Estimated by a model fitted to DFT

Diffusing Ti interstitials with charge +1 in SiC [P63mc] (4H) was studied in estimated r2SCAN, where its rate-limiting migration barrier equals 3.03 eV.
Within ML-r2SCAN, Ga interstitial carrying total charge +1 in ZrO2 [P42/nmc] (tetragonal) is found to have a migration enthalpy of 1.68 eV.